Compound & Space group & Case & Method & Formation energy [eV] \\
\hline
CaZnSe2 & Pnma & neutral selenium monovacancy (VSe), Se-rich conditions & ML-r2SCAN & 3.28 \\
Nb5PtZn2 & P-4m2 & neutral Zn vacancy, Zn-rich & ML-r2SCAN & 2.65 \\
ordered Ga1.5Al0.5Te3 & R-3 & neutral aluminum monovacancy (VAl), Al-rich conditions & ML-r2SCAN & 2.40 \\
Mn3In10 & P63/mmc & neutral manganese monovacancy (VMn), Mn-rich conditions & ML-r2SCAN & 0.30 \\